Surrogate-model predictions

{"compound": "L10 MnPt(101)/orthorhombic OsAs2(010)", "method": "ML-estimated r2SCAN+rVV10", "remark": "this method failed a lab check: work of separation", "work of interfacial separation [J m-2]": 2.37}
{"compound": "β′-TaRu(101)/cubic HfO2(110)", "method": "ML-estimated r2SCAN+rVV10", "remark": "this method failed a lab check: work of separation", "work of interfacial separation [J m-2]": 2.57}
{"compound": "hexagonal Dy(10-10)/tetragonal Ni2B(211)", "method": "ML-estimated r2SCAN+rVV10", "work of interfacial separation [J m-2]": 3.89}
{"compound": "hexagonal ZnO(0001)A/rhombohedral NiBr2(0001)", "method": "ML-estimated r2SCAN+rVV10", "work of interfacial separation [J m-2]": 0.38}
{"compound": "C15 ScNi2(111)/cubic ZrRu(111)", "method": "ML-estimated r2SCAN+rVV10", "work of interfacial separation [J m-2]": 5.25}
{"compound": "delafossite PtCoO2(0001)/orthorhombic Ti6Ge5(110)", "method": "ML-estimated r2SCAN+rVV10", "work of interfacial separation [J m-2]": 6.09}
{"compound": "1T-PtTe2(0001)/cubic ScSb(100)", "method": "ML-estimated r2SCAN+rVV10", "work of interfacial separation [J m-2]": 0.48}
{"compound": "CoAl(110) on MoO2(010) (tugarinovite structure)", "method": "ML-estimated r2SCAN+rVV10", "remark": "this method has passed no lab check, and failed one on pairs that react", "work of separation (WoS) [J m-2]": 1.84}
{"compound": "P63/mmc Tc(10-11) on P6/mmm SrPd5(10-10)", "method": "ML-estimated r2SCAN+rVV10", "work of interfacial separation [J m-2]": 4.19}
{"compound": "Im-3m V(110) on C2/c LaNbO4(22-1)", "method": "ML-estimated r2SCAN+rVV10", "remark": "this method failed a lab check: work of separation", "work of interfacial separation [J m-2]": 2.33}
{"compound": "bcc Li(111)/rhombohedral MgAl2Se4(0001)", "method": "ML-estimated r2SCAN+rVV10", "remark": "this method failed a lab check: work of separation", "work of interfacial separation [J m-2]": 0.45}
{"compound": "Ni(001)/HfSi(111) (FeB structure)", "method": "ML-estimated r2SCAN+rVV10", "remark": "this method has passed no lab check, and failed one on pairs that react", "work of separation (WoS) [J m-2]": 4.51}
{"compound": "tetragonal TiAl(101)/rhombohedral Al2O3(0001)", "method": "ML-estimated r2SCAN+rVV10", "remark": "this method failed a lab check: work of separation", "work of interfacial separation [J m-2]": 1.54}
{"compound": "Co(0001)/MoO2(−101) (tugarinovite structure)", "method": "ML-estimated r2SCAN+rVV10", "remark": "this method has passed no lab check, and failed one on pairs that react", "work of separation (WoS) [J m-2]": 1.96}
{"compound": "tetragonal Sr4P2O(001)/rock-salt MgO(100)", "method": "ML-estimated r2SCAN+rVV10", "work of interfacial separation [J m-2]": 0.5}
{"compound": "orthorhombic Ru4Si3(001)/cubic ZrIr3(100)", "method": "ML-estimated r2SCAN+rVV10", "work of interfacial separation [J m-2]": 4.67}